Machine-learning estimates, not calculations

At the ML-HSE06 level, the Al–Na complex (Al_Ga–Na_i) in beta-gallium oxide shows a binding energy (positive if they attract) (Fermi level at the conduction band's bottom) of 0.03 eV.
According to ML-predicted HSE06, the W–Cu complex (W_La–Cu_i) in rhombohedral lanthanum aluminate has a binding energy (positive if they attract) (W_La(+2) + Cu_i(+1) → W_La–Cu_i(+3)) of 0.57 eV.
At the ML-estimated HSE06 level, the Al–Sn complex (Al_Zn–Sn_Zn) in ZnSe (zinc selenide) (remark: shallow levels aren't counted) shows a transition level above valence band (+3/+1) of 1.22 eV.
According to ML-HSE06, H on C's site next to interstitial C in C in Fd-3m (remark: shallow levels aren't counted) has a transition level above valence band (+1/0) of 1.29 eV.
According to ML-estimated HSE06, the F–N complex (F_P–N_P) in GaP (gallium phosphide) has a binding energy (positive if they attract) (F_P(0) + N_P(0) → F_P–N_P(0)) of 0.43 eV.
At the ML-HSE06 level, Mg on Hf's site next to Si on O's site in HfO2 in Pca21 shows a binding energy (positive if they attract) (Mg_Hf(-2) + Si_O(+4) → Mg_Hf–Si_O(+2)) of 3.19 eV.
According to ML-HSE06, the Cd–vacancy complex (Cd_Zr–V_O) in baddeleyite (zirconia) (remark: shallow levels aren't counted) has a transition level above valence band (0/-2) of 4.12 eV.
According to estimated HSE06, interstitial F (F_i) diffusion in tetragonal strontium titanate (q = +1) has a migration barrier of 2.23 eV.
At the surrogate HSE06 level, interstitial C next to interstitial Ni in wurtzite AlN in P63mc shows a binding energy (positive if they attract) (Fermi level at mid-gap) of 1.32 eV.
According to ML-predicted HSE06, the Li–C complex (Li_Ce–C_i) in fluorite ceria has a binding energy (positive if they attract) (Li_Ce(-3) + C_i(+2) → Li_Ce–C_i(-1)) of 2.9 eV.
According to surrogate HSE06, the Ge–Li complex (Ge_Al–Li_i) in α-alumina (remark: shallow levels aren't counted) has a transition level above valence band (-1/-2) of 7.14 eV.
According to ML-predicted HSE06, Ti on In's site next to Ti on In's site in bixbyite In2O3 in Ia-3 has a binding energy (positive if they attract) (between neutral defects) of -0.25 eV.
According to ML-estimated HSE06, Nb on Zn's site next to interstitial Zn in ZnTe in F-43m has a binding energy (positive if they attract) (Fermi level at the conduction band's bottom) of 0.67 eV.
According to surrogate HSE06, B on W's site next to interstitial O in 2H-WSe2 in P63/mmc has a binding energy (positive if they attract) (B_W(-3) + O_i(0) → B_W–O_i(-3)) of 0.39 eV.
At the ML-estimated HSE06 level, the Cr–K complex (Cr_i–K_i) in MgO (magnesium oxide) shows a binding energy (positive if they attract) (between neutral defects) of 0.44 eV.
According to ML-HSE06, the F–Sn complex (F_O–Sn_Ge) in hexagonal germanium dioxide (remark: shallow levels aren't counted) has a transition level above valence band (+1/-1) of 3.76 eV.